# Values estimated by a neural network (not first-principles results)

| crystal | symmetry | method | result |
|---|---|---|---|
| Y5AgZn4 | #123 | ML-r2SCAN | orientation-averaged linear expansion coefficient α(300 K) 13 10⁻⁶/K |
| Zr4Al3Si4Ge | #129 | ML-r2SCAN | orientation-averaged linear expansion coefficient α(300 K) 10 10⁻⁶/K |
| CrPbO2I | #9 | ML-r2SCAN, quasi-harmonic to first order | α_V/3 at room temperature (r2SCAN) 12 10⁻⁶/K |
| Zr2Cd2B3 | P-3m1 | ML-r2SCAN+rVV10, quasi-harmonic to first order | α_V/3 at room temperature (r2SCAN) 10 10⁻⁶/K |
| Be2GeO4 | #122 | ML-r2SCAN, quasi-harmonic to first order | α_V/3 at room temperature (r2SCAN) 4 10⁻⁶/K |
| Si9Ag4As3Ru2 | #164 | ML-r2SCAN, quasi-harmonic to first order | α_V/3 at room temperature (r2SCAN) 9 10⁻⁶/K |
| CaCo2Si2 | #139 | ML-r2SCAN, quasi-harmonic to first order | α_V/3 at room temperature (r2SCAN) 10 10⁻⁶/K |
| Y3InTe | #221 | ML-r2SCAN, quasi-harmonic to first order | α_V/3 at room temperature (r2SCAN) 13 10⁻⁶/K |
| α-Ti2Se | - | ML-r2SCAN, quasi-harmonic to first order | α_V/3 at room temperature (r2SCAN) 10 10⁻⁶/K |
| MgHf2O5 | #63 | ML-r2SCAN, quasi-harmonic to first order | α_V/3 at room temperature (r2SCAN) 5 10⁻⁶/K |
| HgCd2Se3 | #43 | ML-r2SCAN | orientation-averaged linear expansion coefficient α(300 K) 4 10⁻⁶/K |
| BaAu2O4 | #88 | ML-r2SCAN | orientation-averaged linear expansion coefficient α(300 K) 8 10⁻⁶/K |